A fitted model's guesses for materials that may not exist:

With ML-r²SCAN, we obtain for AgH8C7N5F7 (space group P-1) an ε_∞ (r2SCAN) of 2.61.

With ML-r²SCAN, we obtain for Pd8Si (space group Pmmn) a bulk modulus B_0 of 184 GPa.

Calculations on Ra2SiSe2S2 (space group P2_1/m) with ML-r²SCAN+rVV10 yield a bulk modulus B_0 of 34.1 GPa.

Calculations on an a-Ge0.9Ti0.1O2/SiGe stack with ML-r²SCAN with hybrid band edges (remark: a learned potential made the glass; this method failed a lab check) yield a barrier height for electrons going from SiGe to Ge0.9Ti0.1O2 of 1.07 eV.

With ML-r²SCAN, we obtain for La2MnN2 (space group I4/mmm) a Drude plasma frequency of 2.77 eV.

With ML-r²SCAN+rVV10, we obtain for yttrium trifluoride (YF3) (space group I4/mmm) an estimated bandgap of 7.71 eV.

With ML-r²SCAN with hybrid band edges, we obtain for amorphous Mg2Y2O5 on Si3Ge (remark: a learned potential made the glass; this method failed a lab check) a barrier height for electrons going from Si3Ge to Mg2Y2O5 of 1.88 eV.

Calculations on the Ta3Se (110) surface (space group P4_2/nbc) with ML-r²SCAN yield a workfunction of 3.86 eV.

With ML-r²SCAN and r²SCAN+rVV10, we obtain for La4N2O3 (space group C2/c) a static relative permittivity of 31.4.

With ML-r²SCAN+rVV10 with HSE06 band edges, we obtain for S on the Zn site in Zn3Te2S (space group Cc) (remark: further charges may be stable) a (+/0) level relative to the valence band maximum of 0.28 eV.

Calculations on the (1110) surface of Y2CoPt3Ge4 (space group P-4m2) with ML-r²SCAN yield a workfunction of 4.20 eV.

With ML-r²SCAN+rVV10, we obtain for Na2LaSb4O12Br (space group P-1) an effective mass (holes) of 5.8 m_0.

With ML-r²SCAN with HSE06's shift, we obtain for amorphous P10Te53Se37 (remark: a learned potential made the glass; this method failed a lab check) an estimated Tauc gap of 0.69 eV.

Calculations on Sc5Cr6Po4Pt3 (space group I-4) with ML-r²SCAN yield a bulk modulus B_0 of 85 GPa.

Calculations on amorphous 19.7Ga2O3–38.2SnO2–34.4ZnO–7.6Al2O3 (mol%) with ML-r²SCAN+rVV10 (remark: a learned potential made the glass) yield an energy of formation of -1.96 eV per atom.

With ML-RPBE, we obtain for the Cr3CGe (131) surface (space group Cmmm) an adsorption energy of atomic oxygen at the GGA-RPBE level of -0.81 eV.

With ML-HSE, we obtain for ordered Ba3Sb1.5P0.5 (space group I-42d) an estimated bandgap of 1.37 eV.

Calculations on one gold and one silicon atom with their lattice sites swapped in Si3Au (space group Pm-3n) (charge: 0) with ML-r²SCAN yield an antisite pair formation energy (nearby sites) of 0.94 eV.

Calculations on amorphous Sb23Ge25Te52 with ML-r²SCAN with HSE06's shift (remark: a learned potential made the glass; this method failed a lab check) yield an estimated Tauc gap of 0.48 eV.

Calculations on Al17P15 (space group I-43m) with ML-r²SCAN+rVV10 yield a bulk modulus B_0 of 84 GPa.

With ML-r²SCAN, we obtain for Ba3Sr2C2N6 (space group P-4m2) (300 K) a lattice thermal conductivity κ_pure of isotopically pure material of 1.21 W/m·K.

Calculations on amorphous Sb72Te28 with ML-r²SCAN with HSE06's shift (remark: a learned potential made the glass; this method failed a lab check) yield an estimated Tauc gap of 0.27 eV.

Calculations on monolayer BiOBr on an IrO2(110) electrode with ML-r²SCAN+rVV10 yield a W_ad (unrelaxed) of 0.74 J/m².

With ML-r²SCAN, we obtain for the (10-11) surface of CaMgTe2 (space group P3m1) a valence band maximum below the vacuum level of 5.32 eV.

With ML-r²SCAN+rVV10 with HSE06 band edges, we obtain for RbLuSe2(11-20) on B6P(10-11) a barrier height for holes going from RbLuSe2 to B6P of -0.04 eV.

With ML-HSE, we obtain for Cl incorporated on the O sublattice in stannic oxide (SnO2) (space group P4_2/mnm) (remark: further charges may be stable) a (+/0) level relative to the valence band maximum of 2.85 eV.

Calculations on the (010) surface of Mg2TmTaO6 (space group P21/c) (from the bulk band edges) with ML-HSE (remark: 4f levels left out) yield a valence band maximum below the vacuum level of 8.07 eV.

Calculations on AlGaN2(10-10) with a Pt5Ga3 overlayer with ML-r²SCAN with HSE06 band edges (remark: this method failed a lab check) yield an n-type Schottky barrier of 1.99 eV.

Calculations on C16H19NO (space group P-1) (temperature: 300) with ML-r²SCAN yield an average LTC at 300 K excluding isotope scattering, from r2SCAN Boltzmann transport calculations of 1.56 W/m·K.

With ML-r²SCAN, we obtain for amorphous Fe88Co9Cr3 (remark: a learned potential made the glass; the modulus is about 15% above a fully relaxed glass's) a Young's modulus of 151 GPa.

With ML-r²SCAN with HSE06's shift, we obtain for amorphous Sn50In17Te27Se6 (remark: a learned potential made the glass; this method failed a lab check) an estimated Tauc gap of 0.27 eV.

With ML-r²SCAN+rVV10 with HSE06 band edges, we obtain for monolayer Bi2Se3 on Pd(110) (remark: this method failed a lab check) an n-type Schottky barrier of -0.43 eV.